Approximate values: calculated results with some random noise added.

The approximate r2SCAN+rVV10 with HSE06 band edges number for the conduction-band offset (top layer minus the bottom layer) of monolayer carbon monofluoride stacked on monolayer tin diselenide is about 1.07 eV.
As for PtSTe on MoS2, the conduction-band offset (top layer minus the bottom layer) with approximate r2SCAN+rVV10 with HSE06 band edges comes out at 0.7 eV.
For monolayer MoxW1−xSe2 (x = 0.5) stacked on monolayer tin disulfide, the approximate r2SCAN+rVV10 with HSE06 band edges conduction-band offset (top layer minus the bottom layer) is 1.45 eV.
Going by approximate r2SCAN+rVV10 with HSE06 band edges, the conduction-band offset (top layer minus the bottom layer) for monolayer Bi2Te2Se stacked on monolayer MgPSe3 should be about -1.4 eV.
We consider InOBr on PtO2, for which the approximate r2SCAN+rVV10 with HSE06 band edges conduction-band offset (top layer minus the bottom layer) is about 1.12 eV.
The conduction-band offset (top layer minus the bottom layer) that approximate r2SCAN+rVV10 with HSE06 band edges assigns to monolayer germanium diiodide stacked on monolayer BiClTe is 1.16 eV.
In the case of monolayer WSeTe stacked on monolayer PtTeSe (remark: unreliable, as it has next to no gap), the conduction-band offset (top layer minus the bottom layer) from approximate r2SCAN+rVV10 with HSE06 band edges is about 1.1 eV.
The approximate r2SCAN+rVV10 with HSE06 band edges conduction-band offset (top layer minus the bottom layer) for monolayer tungsten disulfide stacked on monolayer gallium(II) sulfide is 0.04 eV.
The approximate r2SCAN+rVV10 with HSE06 band edges functional places the conduction-band offset (top layer minus the bottom layer) for monolayer WSeTe stacked on monolayer MoSeTe at 0.32 eV.
Note that the approximate r2SCAN+rVV10 with HSE06 band edges conduction-band offset (top layer minus the bottom layer) for monolayer lead iodide stacked on monolayer titanium nitride bromide is 0.43 eV.
